Machine-learning estimates, not calculations

formula & symmetry & case & method & result \\
\hline
wurtzite AlN & P63mc & Sb on Al's site next to interstitial Cl & ML-DFT-HSE06 & pair binding energy (positive if bound) for Sb$_{\mathrm{Al}}^{••}$ + Cl$_{\mathrm{i}}$′ -> (Sb$_{\mathrm{Al}}$-Cl$_{\mathrm{i}}$)$^{•}$ 1.6 eV \\
quartz (SiO$_{2}$) & P3$_{2}$21, trigonal & complex formed by a substitutional Al impurity at the Si site and a substitutional Na impurity at the Si site & ML-predicted DFT-HSE06 & pair binding energy (positive if bound) for Al$_{\mathrm{Si}}$′ + Na$_{\mathrm{Si}}^{•}$ -> (Al$_{\mathrm{Si}}$-Na$_{\mathrm{Si}}$)$^{×}$ 1.88 eV \\